Estimates, from a fitted model

Columns: ML-estimated band gap [eV]; ML-estimated volume per atom [Å³]; ML-estimated bulk modulus B [GPa]
LiNbS3 | 1.14 18.86 51
Rb2SrCr2Se8 [R-3m] | 1.12 29.1 21
VAg3GeO5 | 1.86 13.35 100
Al4K16N2O11 [P21] | 2.98 19.09 41
KMg0.94Mn0.06Sb | 0.87 31.6 25
TmAlO3 | 7.90 9.98 210
Pb0.4Ca0.285Ba0.015Sr0.3MoO4 | 3.50 14.29 73
KCrBrO3 | 2.04 20.0 18